ML estimates for materials that may not exist (not calculations)

When BaZr5Ti2GeO17 (Pc) is calculated with ML-r²SCAN, the reflectance in the transparent region below the gap is 0.131.
When Ba12Ta8Ir4Se27O9 (P2_1/m, no. 11) is calculated with ML-HSE, the reflectance in the transparent region below the gap is 0.192.
When Bi3Te4O10Cl5 (C2/m, no. 12) is calculated with ML-HSE, the reflectance in the transparent region below the gap is 0.139.
We ran ML-r²SCAN on K4O(SO4) (P2_1/m, no. 11) and found that its reflectance in the transparent region below the gap is 0.0434.
When Sm3Nb6AlO21 (samarium niobium aluminum oxide) (P2_1, no. 4) is calculated with ML-r²SCAN, the reflectance in the transparent region below the gap is 0.142.
When wadeite-type Tl2TiSi3O9 is calculated with ML-HSE, the reflectance in the transparent region below the gap is 0.098.
When Na4OI2 (I4/mmm) is calculated with ML-HSE, the reflectance in the transparent region below the gap is 0.077.
When Cs2TiCr2O9 (Pc) is calculated with ML-r²SCAN, the reflectance in the transparent region below the gap is 0.084.
When Ba2SrTl12O18F6 (Pmm2, no. 25) is calculated with ML-r²SCAN, the reflectance in the transparent region below the gap is 0.155.
We ran ML-HSE on magnesium selenite (Pnma, no. 62) and found that its reflectance in the transparent region below the gap is 0.088.
We ran ML-HSE on Na10Tl2SnTe4O22 (P1, no. 1) and found that its reflectance in the transparent region below the gap is 0.083.
When Rb2TaO(P2O7) (P4bm, no. 100) is calculated with ML-r2SCAN+U and HSE06, the reflectance in the transparent region below the gap is 0.0511.
We ran ML-r2SCAN and PBEsol+U on Cd4ZnSe5 (cadmium zinc selenide) (R3m, no. 160) and found that its reflectance in the transparent region below the gap is 0.209.
We ran ML-HSE on Mg2Mn3O8 (magnesium manganese oxide) (P6_3mc, no. 186) and found that its reflectance in the transparent region below the gap is 0.148.
When Rb3TcF8 (rubidium technetium fluoride) (P6_3mc, no. 186) is calculated with ML-HSE, the reflectance in the transparent region below the gap is 0.0374.
When SrYbTi4N7 (P63mc) is calculated with ML-HSE, the reflectance in the transparent region below the gap is 0.247.
We ran ML-HSE on C7H4N3OTl (P2_1/c, no. 14) and found that its reflectance in the transparent region below the gap is 0.090.
When Mn2SnV3(PO4)6 (P1) is calculated with ML-HSE, the reflectance in the transparent region below the gap is 0.081.
We ran ML-r2SCAN and r2SCAN+rVV10 on Sr3TaAs3O (Pnma, no. 62) and found that its reflectance in the transparent region below the gap is 0.198.
We ran ML-HSE on Ba2MgP2 (barium magnesium phosphide) (Cmc2_1, no. 36) and found that its reflectance in the transparent region below the gap is 0.210.
We ran ML-HSE on Mg9Ge2S3O19 (Fmmm, no. 69) and found that its reflectance in the transparent region below the gap is 0.0656.
When RhCO3 (R-3c, no. 167) is calculated with ML-PBEsol+U, the reflectance in the transparent region below the gap is 0.196.
When In7Te3As2P7 (R-3c, no. 167) is calculated with ML-r²SCAN, the reflectance in the transparent region below the gap is 0.333.
When BaAu2GeSe4 (I222, no. 23) is calculated with ML-r2SCAN and r2SCAN+rVV10, the reflectance in the transparent region below the gap is 0.210.
We ran ML-HSE on Ac4Al3CrO12 (actinium aluminum chromium oxide) (P4/mmm, no. 123) and found that its reflectance in the transparent region below the gap is 0.119.
We ran ML-HSE on LaSc2NbO7 (lanthanum scandium niobium oxide) (Imma, no. 74) and found that its reflectance in the transparent region below the gap is 0.128.
We ran ML-r²SCAN on AgTlB2Se4 (I-4, no. 82) and found that its reflectance in the transparent region below the gap is 0.238.
When Sm2Cu(SO4)2(TeO3)2 (P-1) is calculated with ML-r²SCAN, the reflectance in the transparent region below the gap is 0.093.
We ran ML-r2SCAN+rVV10 and HSE06 on NpI3 (P63/m) and found that its reflectance in the transparent region below the gap is 0.154.
When lanthanum vanadite (P-1, no. 2) is calculated with ML-r2SCAN+U and HSE06, the reflectance in the transparent region below the gap is 0.145.
We ran ML-r²SCAN on Sr2TbAgS4 (P2/m) and found that its reflectance in the transparent region below the gap is 0.161.
We ran ML-r²SCAN on Sr4O4Se3 (Amm2, no. 38) and found that its reflectance in the transparent region below the gap is 0.132.